Estimated by a model fitted to DFT

## cubic boron arsenide (F-43m), Al–F defect pair (Al<sub>B</sub>–F<sub>i</sub>)
ML-estimated HSE06 hybrid DFT results
binding energy (positive if they attract) (between neutral defects): 0.41 eV

## Cu2O (Pn-3m), Hf on Cu's site next to Sn on Cu's site
ML-HSE06 hybrid DFT results
binding energy (positive if they attract) (between neutral defects): 0.83 eV